| compound | method | remark | hole barrier [eV] |
|---|---|---|---|
| Cmcm NiB(010) on R-3m KLaO2(10-14) | ML-r²SCAN+rVV10 with HSE06 band edges | this method failed a lab check | 2.23 |
| film of P-6m2 WC (10-10) on F-43m SiGe (110) | ML-r²SCAN+rVV10 with HSE06 band edges | this method failed a lab check | 0.51 |
| I4/mcm Zr2Ni(101) on R3m GeTe(11-20) | ML-r²SCAN+rVV10 with HSE06 band edges | this method failed a lab check | 0.09 |
| film of R-3m PtTe (0001) on P2_13 RuSi (110) | ML-r²SCAN+rVV10 with HSE06 band edges | this method failed a lab check | 0.28 |
| film of Fd-3m TiW (111) [bcc (111)] on P6_3mc BeO (11-20) | ML-r²SCAN+rVV10 with HSE06 band edges | this method failed a lab check | 5.37 |
| film of Cmcm ZrSi2 (010) on I4_122 CdAs2 (110) | ML-r²SCAN+rVV10 with HSE06 band edges | this method failed a lab check | 0.77 |
| film of Fm-3m Co (100) on Pm-3m SrTiO3 (100) | ML-r²SCAN+rVV10 with HSE06 band edges | this method failed a lab check | 2.89 |
| film of P6_3/mmc Zn (0001) on R-3m RbLaSe2 (10-14) | ML-r²SCAN+rVV10 with HSE06 band edges | this method failed a lab check | 1.92 |
| Fm-3m GdSb(100) on I41/amd TiO2(101) | ML-r²SCAN+rVV10 with HSE06 band edges | this method failed a lab check; 4f levels left out | 3.46 |
| film of P-6m2 WC (10-10) on Pm-3m ScF3 (110) | ML-r²SCAN+rVV10 with HSE06 band edges | this method failed a lab check | 5.73 |
| film of I-4 Ni3P (110) on Ia-3d Y3Al5O12 (110) | ML-r²SCAN+rVV10 with HSE06 band edges | this method failed a lab check | 3.68 |
| film of Fm-3m Co2FeAl (100) on Pnma CaSc2O4 (001) | ML-r²SCAN+rVV10 with HSE06 band edges | this method failed a lab check | 3.71 |